crystal, space group, functional, birefringence
tetragonal Cs3Zn2F7, "I4/mmm, tetragonal", ML-r2SCAN+U and HSE06, 0.004
orthorhombic CsZnTiOF5, "Imma, orthorhombic", "ML-PBE0, of the electrons alone, at long wavelengths", 0.134
triclinic Ca2MnO3(PO4), "P-1, triclinic", "ML-r2SCAN+U, of the electrons alone, at long wavelengths", 0.159
monoclinic Bi3SbS6, "P2_1/m, monoclinic", "ML-r2SCAN, of the electrons alone, at long wavelengths", 0.632
cubic Ra2TiPbO6, "Fm-3m, cubic", ML-HSE06, 0.000
trigonal TlYMo2O8, "P-3m1, trigonal", ML-r2SCAN, 0.049
CsRb2Sb3F18, P-62m, ML-r2SCAN, 0.003
monoclinic SnGe2F6, "C2/c, monoclinic", ML-HSE06, 0.063
C6H8ClNO3, P21/c, "ML-PBE0, of the electrons alone, at long wavelengths", 0.204
rhombohedral Rb4Dy2PbS2O5, "R3, rhombohedral", ML-HSE06, 0.139
orthorhombic zirconium molybdenum phosphate (Zr2MoO4(PO4)2), "Pbcn, orthorhombic", ML-HSE06, 0.030
triclinic Tl14B14Te20Se5, "P1, triclinic", ML-HSE06, 0.130
orthorhombic Sr3Ga4O9, "Cmc2_1, orthorhombic", "ML-r2SCAN0, of the electrons alone, at long wavelengths", 0.019
triclinic MgGaAlTe3S, "P1, triclinic", ML-HSE06, 0.106
monoclinic Sr2Ge3O8, "C2/m, monoclinic", ML-r2SCAN+U and HSE06, 0.073
monoclinic Sr2Ca2ZnSbP9, "C2/m, monoclinic", "ML-r2SCANh, of the electrons alone, at long wavelengths", 0.234
tetragonal LuTa2O4I, "P4/mmm, tetragonal", ML-r2SCAN, 0.456
Na3In(BO3)2, P21/c, ML-r2SCAN, 0.061
Li2LaAuO4, I4/mcm, "ML-HSE06, of the electrons alone, at long wavelengths", 0.237
triclinic ordered Na2Y5Ag3Te7.5S2.5, "P-1, triclinic", ML-r2SCAN and r2SCAN+rVV10, 0.122
monoclinic C10H14N4S2, "P2_1/c, monoclinic", ML-HSE06, 0.239
Pd4CoRe2O12, R-3m, ML-HSE06, 0.128
tetragonal CdSi7P2, "I-4m2, tetragonal", ML-r2SCAN and r2SCAN+rVV10, 0.066
BaMn2(Lu2O7)2, P-1, ML-r2SCAN+U and HSE06, 0.147
triclinic Zr3TiMn3IrO16, "P-1, triclinic", ML-HSE06, 0.296
GdBiFe2O6, Pbam, ML-HSE06, 0.056
trigonal Cs6Th4Si7Se15S6, "P-3m1, trigonal", ML-HSE06, 0.175
tetragonal K2RbF3, "P4_2/mcm, tetragonal", ML-HSE06, 0.001
rhombohedral YAgS2, "R3m, rhombohedral", ML-r2SCAN and r2SCAN+rVV10, 0.058
orthorhombic LiGaTiO4, "Imma, orthorhombic", ML-r2SCAN+U and HSE06, 0.209
monoclinic Pr2O2(O2), "C2, monoclinic", "ML-r2SCAN, of the electrons alone, at long wavelengths", 0.106
monoclinic Ra2Hf3O8, "C2/m, monoclinic", ML-HSE06, 0.091